Machine-learning estimates, not calculations

According to ML-predicted DFT-HSE06, interstitial F next to interstitial vanadium (V, which isn't a vacancy) in diamond cubic Si (Fd-3m) (remark: shallow levels aren't counted) has a (1+/2+) double donor level above the valence band of 0.05 eV.
At the ML-predicted HSE06 level, a Ti atom occupying a Hf site beside substitutional Be on the Zr sublattice in Hf0.5Zr0.5O2 in hafnia's polar orthorhombic form, with Hf and Zr in alternate (001) planes shows a binding energy (positive if they attract) (Fermi level at the conduction band's bottom) of -0.38 eV.
According to ML-HSE06, a complex of Ga on the Sr sublattice and one F atom in an interstitial position at nearest-neighbour separation in tetragonal SrTiO3 (I4/mcm) (remark: shallow levels aren't counted) has a +1/0 level, VBM-referenced of 0.69 eV.
At the ML-estimated r2SCAN level, Mn in interstitial configuration in the +1 charge state in HfO2 (monoclinic) shows a kinetic barrier to long-range diffusion of 3.04 eV.
According to ML-HSE06, a complex of Pt on the C sublattice and O at a site normally held by C at nearest-neighbour separation in 4H-SiC has a binding energy associated with O_C(+1) + Pt_C(-1) → O_C–Pt_C(0) of 1.98 eV.
At the estimated HSE06 level, the nearest-neighbour configuration of the Zn-on-Al substitution and a single As atom replacing N in wurtzite AlN (P63mc) shows an energy gain upon As_N(+1) + Zn_Al(0) → As_N–Zn_Al(+1) of 1.8 eV.
According to ML-predicted HSE06, Si in place of one In atom beside Ga substituting for P in zinc-blende InP (F-43m) (remark: shallow levels aren't counted) has a (+1/0) level measured from the valence band maximum of 0.56 eV.
At the ML-estimated HSE06 level, a hydrogen interstitial beside sodium at a gallium site in crystalline InGaZnO4, with Ga and Zn ordered in rows shows a binding energy (positive if they attract) (Fermi level at the valence band's top) of 0.56 eV.
According to surrogate HSE06, the Hf_Ga-Sc_Ga pair in β-Ga2O3 has a binding energy (positive if they attract) (Fermi level at mid-gap) of 0.09 eV.
According to surrogate HSE06, an interstitial H atom immediately neighbouring the Mn-on-In substitution in bixbyite In2O3 has a binding energy (attraction positive) for Mn_In(0) + H_i(+1) → Mn_In–H_i(+1) of 0.23 eV.
According to ML-estimated HSE06, a single Ta atom replacing Si paired with Nb occupying one Si site at nearest-neighbour distance in sinoite (Si2N2O) (remark: shallow levels aren't counted) has an energy of the -1/-2 transition above the valence band top of 5.49 eV.
At the ML-predicted HSE06 level, Nb substituting for Al beside B replacing an Al atom in alpha-Al2O3 shows a charge-neutral pair binding energy of 0.62 eV.
At the ML-predicted HSE06 level, a nearest-neighbor pair of boron on the silicon site and arsenic at a silicon site in α-quartz SiO2 (P3221) shows an equilibrium binding energy at mid-gap of 1.44 eV.
At the ML-HSE06 level, the Ag_Si substitutional defect next to an extra Cu atom between lattice sites in SiGe, ordered as zinc blende (the real alloy is random) shows a stabilization energy of the pair in Ag_Si(0) + Cu_i(+1) → Ag_Si–Cu_i(+1) of 0.45 eV.
At the ML-estimated r2SCAN level, the -3 state of the Fe_Mg–V_Mg complex in MgO (Fm-3m) (rock-salt) shows a migration energy of 1.74 eV.
According to surrogate HSE06, mobile interstitial Si in charge state +4 in CdTe (zinc-blende) has an activation energy for migration of 1.42 eV.